Estimated by a model fitted to DFT

Fe (110) on MoB (110)
functional: ML-estimated r²SCAN+rVV10
remark: this method has passed no lab check, and failed one on pairs that react
ideal work of separation: 4.4 J m-2

KTbS2 (10-14)/InGaP2 (100) [zincblende (110)]
functional: ML-estimated r²SCAN+rVV10
ideal work of separation: 0.6 J m-2

TaN (10-10) [P-62m]/BaAl2O4 (0001)
functional: ML-estimated r²SCAN+rVV10
remark: this method failed a lab check: work of separation
ideal work of separation: 2.8 J m-2

PdCoO2 (0001)/Pt2B (0001)
functional: ML-estimated r²SCAN+rVV10
ideal work of separation: 4.3 J m-2